Q: What does ML-r²SCAN give for davanite (K2TiSi6O15)?
A: The formation energy from the elements is -3.00 eV atom⁻¹.